Estimated by a model fitted to DFT

Within estimated r2SCAN+rVV10, Y (0001)/Ni2B (112) (remark: this method has passed no lab check, and failed one on pairs that react) is found to have an ideal work of separation (W_sep) of 4.05 J/m^2.
Within estimated r2SCAN+rVV10, B2 TmTl (110)/hcp Er (10-11) is found to have a separation work of 2.14 J/m^2.
Within estimated r2SCAN+rVV10, orthorhombic V6Si5 (110)/trigonal Sb2Te (0001) is found to have a separation work of 1.64 J/m^2.
orthorhombic Fe3Al2Si4 (010)/monoclinic HfS3 (001) was studied in estimated r2SCAN+rVV10 (remark: this method failed a lab check: work of separation), where its separation work equals 1.73 J/m^2.
tetragonal Cr5B3 (101)/orthorhombic Na3AgO2 (001) was studied in estimated r2SCAN+rVV10 (remark: this method failed a lab check: work of separation), where its separation work equals 1.85 J/m^2.
Within estimated r2SCAN+rVV10, cubic HoTl (110)/cubic TmAu (110) is found to have a separation work of 1.94 J/m^2.
Within estimated r2SCAN+rVV10, tetragonal Hf2Ge (101)/tetragonal SrGa4 (103) is found to have a separation work of 2.17 J/m^2.
Within estimated r2SCAN+rVV10, Pnma Ca3AsN(100) on F-43m BAs(110) is found to have a separation work of 0.74 J/m^2.
P63/mmc Tm(10-10) on Fd-3m LuRh2(111) was studied in estimated r2SCAN+rVV10, where its separation work equals 4 J/m^2.
Within estimated r2SCAN+rVV10, P4132 Ta3Al2C(110) on P21/c Ba3As14(010) (remark: this method failed a lab check: work of separation) is found to have a separation work of 2.22 J/m^2.
cubic ScAs (100)/tetragonal PbClF (001) was studied in estimated r2SCAN+rVV10 (remark: this method failed a lab check: work of separation), where its separation work equals 0.31 J/m^2.
face-centered cubic Rh (110)/CrB-type TaB (001) was studied in estimated r2SCAN+rVV10, where its separation work equals 5.77 J/m^2.
rhombohedral Sb (0001)/orthorhombic V6Si5 (011) was studied in estimated r2SCAN+rVV10, where its separation work equals 1.33 J/m^2.
P-3m1 CaCd2Sb2(0001) on I-42d CuBSe2(101) was studied in estimated r2SCAN+rVV10, where its separation work equals 0.74 J/m^2.
Within estimated r2SCAN+rVV10, hexagonal Sm (0001)/cubic KCl (110) (remark: this method failed a lab check: work of separation) is found to have a separation work of 0.42 J/m^2.
Rh (001)/AlF3 (01−12) was studied in estimated r2SCAN+rVV10 (remark: this method failed a lab check: a work of adhesion's change between two substrates), where its ideal work of separation (W_sep) equals 0.45 J/m^2.